ML-r²SCAN+rVV10 with HSE06 band edges gives the face-centered cubic Au (111)/tetragonal Zn3P2 (001) contact (remark: this method failed a lab check) an electron Schottky barrier of 0.95 eV.

ML-r2SCAN meta-GGA gives La2Hg5 (Ibam) an estimated band gap Eg of 0.00 eV.

ML-DFT (PBEsol) gives Mn3Si4Al (I4/mmm) a room-temperature resistivity of 31.1 μΩ cm.

ML-r2SCAN meta-GGA predicts that SrBi2O6 (P63/mcm) has an electron band mass of 0.42 m0.

ML-HSE06 + SOC predicts that the InAlAs (In fraction 0.8125)/InAsSb (Sb fraction 0.1875) heterojunction on AlAs0.25Sb0.75(001) (remark: this method failed a lab check) has a band offset VBM(In0.8125Al0.1875As) − VBM(InAs0.8125Sb0.1875) of -0.35 eV.

ML-r2SCAN meta-GGA gives CdRhGeSi2 (I4mm) a bulk modulus B0 of 110 GPa.

ML-r2SCAN meta-GGA gives NaYBa2S4 (P-3m1) an estimated band gap Eg of 2.46 eV.

ML-r²SCAN with HSE06 band edges predicts that a platinum substitutional on arsenic in arsenic trioxide (C2/m) (remark: further charges may be stable) has a (0/-1) acceptor level above the valence band of 1.71 eV.